Values estimated by a neural network for possibly hypothetical materials (not simulated directly):

ML-r2SCAN with HSE06 band edges run on SrCuTeO₆ in P312, point defect C_O (remark: further charges may be stable) finished: transition level above valence band (0/-1) = 2.06 eV
ML-hybrid DFT (HSE06) run on Ba₂TiO₃F₂ in P4/nmm, point defect O_F (remark: further charges may be stable) finished: transition level above valence band (0/-1) = 0.70 eV
ML-r2SCAN with HSE06 band edges run on Ba(SCN)₂ in C2/c, point defect Nᵢ (remark: further charges may be stable) finished: transition level above valence band (0/-1) = 2.44 eV
ML-r2SCAN with HSE06 band edges run on CuCd₃InSe₅ in P1, point defect Mn_Cd (remark: further charges may be stable) finished: transition level above valence band (0/-1) = 1.57 eV
ML-DD-RSH-CAM run on Ca₅Sn₂As₆ in Pbam, point defect Li_Ca (remark: further charges may be stable) finished: transition level above valence band (0/-1) = 0.00 eV
ML-r2SCAN+rVV10 with HSE06 band edges run on Zn₄SiTe₅S in Cmm2, point defect N_S (remark: further charges may be stable) finished: transition level above valence band (0/-1) = 0.01 eV
ML-r2SCAN with HSE06 band edges run on LaBiCu₂O₂Se₂ in P4mm, point defect S_Se (remark: further charges may be stable) finished: transition level above valence band (0/-1) = 1.27 eV
ML-hybrid DFT (HSE06) run on CaZn₂P₂ in P-3m1, point defect V_Ca (remark: further charges may be stable) finished: transition level above valence band (0/-1) = 0.01 eV
ML-r2SCAN with HSE06 band edges run on Sr₂Si in Pnma, point defect Al_Si (remark: further charges may be stable) finished: transition level above valence band (0/-1) = 0.54 eV
ML-r2SCAN+rVV10 with HSE06 band edges run on ordered Cd₀.₅Zn₀.₅Se in Cm, point defect Li_Zn (remark: further charges may be stable) finished: transition level above valence band (0/-1) = 0.05 eV
ML-hybrid DFT (HSE06) run on Ba₂Sn₃O₈ in P6₃mc, point defect Ba_Sn (remark: further charges may be stable) finished: transition level above valence band (0/-1) = 1.27 eV
ML-r2SCAN+rVV10 with HSE06 band edges run on AgZnGaTe₃ in Cm, point defect N_Te (remark: further charges may be stable) finished: transition level above valence band (0/-1) = 0.03 eV
ML-r2SCAN+rVV10 with HSE06 band edges run on BiCd₃Br₃ in Pm, point defect V_Br (remark: further charges may be stable) finished: transition level above valence band (0/-1) = 0.83 eV
ML-r2SCAN with HSE06 band edges run on wurtzite-stannite Cu₂CdSiSe₄, point defect Ga_Si (remark: further charges may be stable) finished: transition level above valence band (0/-1) = 0.06 eV
ML-hybrid DFT (HSE06) run on HgAl₄As₄Se in R3m, point defect N_Se (remark: further charges may be stable) finished: transition level above valence band (0/-1) = 0.12 eV
ML-DD-RSH-CAM run on Sc₂CF₂ in P-3m1, point defect Al_C (remark: further charges may be stable) finished: transition level above valence band (0/-1) = 1.83 eV
ML-r2SCAN+rVV10 with HSE06 band edges run on C₈H₁₂F₂O₄ in P2₁/c, point defect V_H (remark: further charges may be stable) finished: transition level above valence band (0/-1) = 4.39 eV
ML-r2SCAN with HSE06 band edges run on Ba₃Al₄O₉ in P-1, point defect La_Ba (remark: further charges may be stable) finished: transition level above valence band (0/-1) = 5.43 eV
ML-r2SCAN+rVV10 with HSE06 band edges run on Mo₂SeO₃ in P3m1, point defect Ni_Mo (remark: further charges may be stable) finished: transition level above valence band (0/-1) = 0.69 eV
ML-DD-RSH-CAM run on GeSeO in P2₁/c, point defect Al_Ge (remark: further charges may be stable) finished: transition level above valence band (0/-1) = 1.22 eV
ML-r2SCAN with HSE06 band edges run on Ba₂DyNbO₆ in P2₁/c, point defect Dy_Nb (remark: further charges may be stable; 4f levels left out) finished: transition level above valence band (0/-1) = 0.88 eV
ML-hybrid DFT (HSE06) run on olivine-type Mg₂SiSe₄, point defect Se_Si (remark: further charges may be stable) finished: transition level above valence band (0/-1) = 1.82 eV
ML-r2SCAN with HSE06 band edges run on KBi₂CuS₄ in Cmc2₁, point defect As_S (remark: further charges may be stable) finished: transition level above valence band (0/-1) = 0.27 eV
ML-r2SCAN with HSE06 band edges run on ErMoO₄Cl in C2/m, point defect Mg_Er (remark: further charges may be stable; 4f levels left out) finished: transition level above valence band (0/-1) = 1.14 eV
ML-hybrid DFT (HSE06) run on Ag₃AsS₄ in Pmn2₁, point defect S_As (remark: further charges may be stable) finished: transition level above valence band (0/-1) = 1.08 eV
ML-hybrid DFT (HSE06) run on LiInHf3O8 in P3m1, O vacancy (remark: further charges may be stable) finished: transition level above valence band (0/-1) = 4.81 eV
ML-r2SCAN+rVV10 with HSE06 band edges run on C₁₈H₃₂CdN₆O₈ in C2, point defect V_C (remark: further charges may be stable) finished: transition level above valence band (0/-1) = 4.53 eV
ML-hybrid DFT (HSE06) run on BaHfSi₃O₉ in P-6c2, point defect Al_Si (remark: further charges may be stable) finished: transition level above valence band (0/-1) = 1.02 eV
ML-r2SCAN with HSE06 band edges run on zircon-type ErPO₄, point defect Mn_Er (remark: further charges may be stable; 4f levels left out) finished: transition level above valence band (0/-1) = 1.90 eV
ML-r2SCAN+rVV10 with HSE06 band edges run on Li₂BeGeSe₄ in I-4, point defect As_Se (remark: further charges may be stable) finished: transition level above valence band (0/-1) = 1.49 eV
ML-r2SCAN with HSE06 band edges run on Tm6UO12 in R-3, #148, Fe at the Tm position (remark: further charges may be stable; 4f levels left out) finished: transition level above valence band (0/-1) = 2.79 eV
ML-r2SCAN with HSE06 band edges run on Ba₇Ti(BS₃)₆ in R-3, point defect V_B (remark: further charges may be stable) finished: transition level above valence band (0/-1) = 1.21 eV